Estimates, from a fitted model

Columns: ML-estimated enthalpy of formation from the elements [eV atom⁻¹]; ML-estimated Debye temperature θ_D [kelvins]; ML-estimated room-temperature thermal conductivity [W/(m K)]; ML-estimated highest phonon frequency ω_max [meV]; ML-estimated volume per atom [Å³]
Zn2TeC2O8 -1.5 320 1.27 183 12.55
Pt2Mn -0.41 296 51 26.6 14.75
BaN [C2/m] -0.64 188 1.79 131 25.2
ZnF -1.9 287 5.6 46.9 13.76
Al3Gd [Pm-3m] -0.44 364 31.2 38.1 19.72
HoRuClO3 -2.3 298 3.51 89.6 15.26
YIF6 -2.8 210 1.11 78.7 16.79
HgBi2F8 -2.1 231 0.64 58.5 13.98
Ag2Fe3KS6 -0.59 213 2.27 48.9 22.5
Hf0.2Ti0.8GeO4 -2.6 595 3.59 106 10.22
Be2MnMg6GeO12 -2.8 737 4.53 105 9.66
Cu0.01Pd0.99Pb0.94O2 -0.9 236 3.85 74.3 14.94
NaGeNO -1.2 481 9.0 110 13.18
SrH12CO9 -1.4 371 1.09 435 9.14
PdRb2Br4 -1.4 131 0.95 29.8 37.0
Ir3Cu4Zr5La2 -0.53 224 5.4 27.7 19.29
AgNdGe -0.69 294 1.95 24.6 21.8
Pb3Ta2O11 -1.9 358 7.2 99.0 13.00
TeH4SO4 -0.9 251 1.22 347 11.63
SbPO3 -1.9 271 2.68 134 15.96
In2Ge 0.00 159 27.1 18.1 24.7
NiO2 -0.77 472 61 81.0 9.76
Te2Sn -0.21 153 1.66 21.5 31.5
Sc4C3 [R-3m] -0.74 578 9.0 75.7 13.77
Nd0.75Gd0.25CoO2.985 -2.6 478 3.51 83.9 10.94
Ga4C3 0.16 522 10.3 92.5 12.69
Co2MgGe -0.23 480 53 43.7 12.38
SiAg2S2N2O4 -0.80 241 0.92 183 15.39
Sr12Si7 [Pnma] -0.45 255 1.27 31.4 32.3
Cu3S2 -0.27 289 2.74 41.8 15.57
CoAlSm3Te7 -1.2 198 0.78 33.8 29.0
Nd3Na3Se10 [P-1] -1.4 201 0.95 28.8 26.3